Estimates, from a fitted model

# ML-estimated bandgap [electron volts]; ML-estimated optical dielectric constant
TbFe₂BiO₆ = 1.81, 6.0
Dy₂Yb₁₀Si₂N₂O₂₇ = 3.72, 3.57
SnS₀.₅Se₀.₅ = 0.96, 14.8
Sm₃B(SeO)₃ = 2.00, 5.8
Cu₃NbS₃.₉₂Se₀.₀₈ = 2.57, 5.6
FeSBr7 = 2.36, 4.56
RbBa2V3O10 = 2.87, 3.32
BiSeBO₂ = 2.00, 5.6
SrRu₂Te₂O₁₁ = 1.38, 4.92
AuGaH₄ (P4̄2c) = 3.61, 4.52
Hf₀.₉₅Co₀.₀₅S₂ = 1.96, 7.2
Sr₈Cr₅N₁₀F = 1.06, 6.3
LiAgSe = 1.22, 7.1
Sr(SmS₂)₂ = 2.77, 6.0
RbBPr4O8 = 4.42, 3.85
BaAg₃AlS₄ = 2.18, 5.5
BiCsTe₂ = 0.54, 11.7
TlLa₀.₂Ba₁.₈O₇H₇ = 3.58, 3.09
Cu₀.₄₂Bi₁.₆Ga₀.₄Se₃ = 0.67, 13.8
Na₀.₄Ag₀.₆Ta₃Te₂O₁₂ = 3.72, 4.36
NbAsO5 = 3.82, 4.05
Li₂EuSiS₄ = 2.68, 4.48
Ba2Mn0.9Zn0.1Ag1.86Se2O2 = 1.24, 6.6
CsTaSe2O7 = 4.50, 3.50